crystalline MoWC₂/a-Al₂O₃ was studied in ML-r2SCAN meta-GGA (remark: a learned potential made the glass; this method failed a lab check), where its metal gate effective work function equals 4.19 eV.
crystalline TiWN2 on amorphous HfO2 with 4.5 O/nm² between them was studied in ML-r2SCAN meta-GGA (remark: a learned potential made the glass; this method failed a lab check), where its metal gate effective work function equals 4.89 eV.
Within ML-r2SCAN meta-GGA, crystalline TaMoC₂/a-Al₂O₃ (remark: a learned potential made the glass; this method failed a lab check) is found to have a metal gate effective work function of 4.03 eV.
Within ML-r2SCAN meta-GGA, largely disordered Al₃Ni/a-Al₂O₃ (remark: a learned potential made the glass; this method failed a lab check) is found to have a metal gate effective work function of 3.59 eV.
Ca₃Ti/a-Al₂O₃ was studied in ML-r2SCAN meta-GGA (remark: a learned potential made the glass; this method failed a lab check), where its metal gate effective work function equals 3.29 eV.
crystalline CrNb/a-Al₂O₃ was studied in ML-r2SCAN meta-GGA (remark: a learned potential made the glass; this method failed a lab check), where its metal gate effective work function equals 3.89 eV.
Within ML-r2SCAN meta-GGA, Nb3Mg on amorphous ZrO2 (remark: a learned potential made the glass; this method failed a lab check) is found to have a metal gate effective work function of 3.61 eV.
Mo₃Ir/a-ZrO₂, with 2 interfacial O atoms per nm² was studied in ML-r2SCAN meta-GGA (remark: a learned potential made the glass; this method failed a lab check), where its metal gate effective work function equals 4.25 eV.
Within ML-r2SCAN meta-GGA, crystalline Zr₃WN₄/a-Al₂O₃, with 4.5 interfacial O atoms per nm² (remark: a learned potential made the glass; this method failed a lab check) is found to have a metal gate effective work function of 4.48 eV.
Within ML-r2SCAN meta-GGA, La₃Be/a-HfO₂ (remark: a learned potential made the glass; this method failed a lab check) is found to have a metal gate effective work function of 3.30 eV.
Within ML-r2SCAN meta-GGA, Cd₃Sr/a-HfO₂ (remark: a learned potential made the glass; this method failed a lab check) is found to have a metal gate effective work function of 3.32 eV.
Within ML-r2SCAN meta-GGA, crystalline MoTaN₂/a-Al₂O₃ (remark: a learned potential made the glass; this method failed a lab check) is found to have a metal gate effective work function of 4.86 eV.